Machine-learning estimates, not calculations

Q: What does ML-r²SCAN+rVV10 give for trigonal Co₂AlSi₂(11-20) deposited on cubic TaC(100)?
A: The work of separation is 2.33 J/m2.

Task: estimate the ML-r²SCAN+rVV10 result for Ccce AuSn4(010) on Imma BaAg2(011).
Answer: work of separation 1.15 J/m2

Q: What does ML-r²SCAN+rVV10 give for orthorhombic BaNb₂O₆(010) deposited on pyrochlore Ca₂Ta₂O₇(110)?
A: The work of separation is 1.13 J/m2.

Task: estimate the ML-r²SCAN+rVV10 result for bcc K(100) deposited on bcc W(110).
Answer: work of separation 0.91 J/m2

Q: What does ML-r²SCAN+rVV10 give for Pmmn Cu3Sn(001) on Cmcm CrB(111)?
A: The work of separation is 2.21 J/m2.

Q: What does ML-r²SCAN+rVV10 give for hexagonal TaB₂(10-12) deposited on hexagonal HfB₂(10-11)?
A: The work of separation is 3.31 J/m2.

Q: What does ML-r²SCAN+rVV10 give for hexagonal Hf(10-11) deposited on cubic YSe(100)?
A: The work of separation is 1.7 J/m2.

Task: estimate the ML-r²SCAN+rVV10 result for cubic ZnSe(110) deposited on rhombohedral RhF₃(10-14).
Answer: work of separation 1.54 J/m2

Q: What does ML-r²SCAN+rVV10 give for I4/mcm Ta2B(101) on I4/mmm Y2BiO2(101)?
A: The work of separation is 2.24 J/m2.

Q: What does ML-r²SCAN+rVV10 give for orthorhombic PtSi(011) deposited on fergusonite GdNbO₄(010) (remark: this method failed a lab check: work of separation)?
A: The work of separation is 1.07 J/m2.

Q: What does ML-r²SCAN+rVV10 give for a Rh(001)/PtCoO₂(11−20) (delafossite type) stack (remark: this method has passed no lab check, and failed one on pairs that react)?
A: The work of separation is 2.99 J/m2.

Q: What does ML-r²SCAN+rVV10 give for tetragonal Nb₃B₂(100) deposited on A15 Cr₃Si(110)?
A: The work of separation is 5.89 J/m2.

Task: estimate the ML-r²SCAN+rVV10 result for Fm-3m Co2FeAl(100) on Pm-3m SrZrO3(100) (remark: this method failed a lab check: work of separation).
Answer: work of separation 2.82 J/m2

Task: estimate the ML-r²SCAN+rVV10 result for tetragonal NbP(001) deposited on tetragonal MgF₂(101) (remark: this method failed a lab check: work of separation).
Answer: work of separation 1 J/m2

Task: estimate the ML-r²SCAN+rVV10 result for wurtzite CuI(10-10) deposited on rhombohedral BaNiF₆(11-20).
Answer: work of separation 0.59 J/m2

Q: What does ML-r²SCAN+rVV10 give for Pnnm PtGe2(101) on Im-3m Fe(100)?
A: The work of separation is 3.45 J/m2.

Task: estimate the ML-r²SCAN+rVV10 result for cubic VN(100) deposited on orthorhombic Co₂Si(001).
Answer: work of separation 2.5 J/m2

Q: What does ML-r²SCAN+rVV10 give for orthorhombic PtSi(101) deposited on cubic KBr(110) (remark: this method failed a lab check: work of separation)?
A: The work of separation is 0.47 J/m2.

Task: estimate the ML-r²SCAN+rVV10 result for a Sr(111)/Sn-terminated Ti₂SnC(0001) (211 MAX type) stack (remark: this method has passed no lab check, and failed one on pairs that react).
Answer: work of separation 1.96 J/m2

Q: What does ML-r²SCAN+rVV10 give for monoclinic TaSb₂(001) deposited on rock-salt LaBi(100)?
A: The work of separation is 1.53 J/m2.

Task: estimate the ML-r²SCAN+rVV10 result for rhombohedral Zr₃O(0001) deposited on tetragonal InBi(001).
Answer: work of separation 2.14 J/m2

Task: estimate the ML-r²SCAN+rVV10 result for cubic LaB₆(111) deposited on orthorhombic SnS(100) (remark: this method failed a lab check: work of separation).
Answer: work of separation 0.53 J/m2

Q: What does ML-r²SCAN+rVV10 give for I4/mmm In(001) on I4/mcm Mo2B(211)?
A: The work of separation is 2.58 J/m2.

Q: What does ML-r²SCAN+rVV10 give for cubic ZnSe₂(110) deposited on cubic CuCl(110)?
A: The work of separation is 0.62 J/m2.

Task: estimate the ML-r²SCAN+rVV10 result for rhombohedral GeSb₂Te₄(0001) deposited on tetragonal CsAuCl₃(112).
Answer: work of separation 0.19 J/m2

Task: estimate the ML-r²SCAN+rVV10 result for fcc Ag(110) deposited on orthorhombic CaTi₂O₄(001).
Answer: work of separation 1.47 J/m2

Task: estimate the ML-r²SCAN+rVV10 result for rhombohedral PtTe(0001) deposited on monoclinic Zn₃Mo₂O₉(001) (remark: this method failed a lab check: work of separation).
Answer: work of separation 0.3 J/m2

Task: estimate the ML-r²SCAN+rVV10 result for perovskite NdScO₃(001) deposited on cubic ZnSe(110).
Answer: work of separation 1.19 J/m2

Task: estimate the ML-r²SCAN+rVV10 result for hexagonal ScB₂(10-11) deposited on cubic TiIr₃(110).
Answer: work of separation 4.54 J/m2

Q: What does ML-r²SCAN+rVV10 give for cubic NbC(100) deposited on tetragonal NbP(101)?
A: The work of separation is 2.16 J/m2.

Task: estimate the ML-r²SCAN+rVV10 result for Pm-3m SrTiO3(110) on Fd-3m La2Hf2O7(110).
Answer: work of separation 0.79 J/m2

Task: estimate the ML-r²SCAN+rVV10 result for rhombohedral Cs₂O(0001) deposited on trigonal CaCd₂P₂(0001).
Answer: work of separation 0.36 J/m2